Neural-network predictions for possibly hypothetical materials:

* 1L-MoS₂/VN(100): ML-r²SCAN+rVV10 with HSE06 band edges (remark: this method failed a lab check) n-type barrier height 0.22 eV
* 1L-ZrSe₂/Fe(100): ML-r²SCAN+rVV10 with HSE06 band edges (remark: this method failed a lab check) n-type barrier height 0.30 eV
* 1L-SnO/Al(110): ML-r²SCAN+rVV10 with HSE06 band edges (remark: this method failed a lab check) n-type barrier height 1.63 eV
* 1L-PtTe₂/TaC(100): ML-r²SCAN+rVV10 with HSE06 band edges (remark: this method failed a lab check) n-type barrier height 0.53 eV
* 1L-WSe₂/TiSe₂: ML-r²SCAN+rVV10 with HSE06 band edges (remark: this method failed a lab check) n-type barrier height 1.80 eV
* 1L-TiS₃/ZrC(100): ML-r²SCAN+rVV10 with HSE06 band edges (remark: this method failed a lab check) n-type barrier height 0.17 eV
* monolayer HfS2 on Zr(0001): ML-r²SCAN+rVV10 with HSE06 band edges (remark: this method failed a lab check) n-type barrier height 0.45 eV
* 1L-HfS₂/ZrSiSe: ML-r²SCAN+rVV10 with HSE06 band edges (remark: this method failed a lab check) n-type barrier height 0.29 eV
* 1L-MoSSe (Se side down)/Ir(110): ML-r²SCAN+rVV10 with HSE06 band edges (remark: this method failed a lab check) n-type barrier height 0.99 eV
* monolayer MoSi2N4 on As(01-12): ML-r²SCAN+rVV10 with HSE06 band edges (remark: this method failed a lab check) n-type barrier height 0.78 eV
* 1L-α-In₂Se₃ (octahedral In down)/Co(0001): ML-r²SCAN+rVV10 with HSE06 band edges (remark: this method failed a lab check) n-type barrier height -0.31 eV
* 1L-PtSe₂/Sn(101): ML-r²SCAN+rVV10 with HSE06 band edges (remark: this method failed a lab check) n-type barrier height 0.73 eV
* 1L-WSSe (Se side down)/Sb(01-12): ML-r²SCAN+rVV10 with HSE06 band edges (remark: this method failed a lab check) n-type barrier height 0.94 eV
* 1L-MoSSe (Se side down)/Tl(10-10): ML-r²SCAN+rVV10 with HSE06 band edges (remark: this method failed a lab check) n-type barrier height 0.49 eV
* 1L-BiOI/Pd(111): ML-r²SCAN+rVV10 with HSE06 band edges (remark: this method failed a lab check) n-type barrier height -0.24 eV
* 1L-WSe₂/TiC(100): ML-r²SCAN+rVV10 with HSE06 band edges (remark: this method failed a lab check) n-type barrier height 0.99 eV